Estimated by a model fitted to DFT

## CuPd (110) on a V-terminated V2AlC (0001) (211 MAX type) substrate
ML-r2SCAN+rVV10 results
remark: this method has passed no lab check, and failed one on pairs that react
work of separation: 4.7 J/m²

## film of ThSe2 (101) on Ag2MoO4 (111)
ML-r2SCAN+rVV10 results
work of separation: 0.98 J/m²

## film of Cu2GeTe3 (101) on cubic ZrO2 (111)
ML-r2SCAN+rVV10 results
remark: this method failed a lab check: work of separation
work of separation: 0.66 J/m²

## film of TmMg (110) on ZrMo2 (110)
ML-r2SCAN+rVV10 results
work of separation: 3.37 J/m²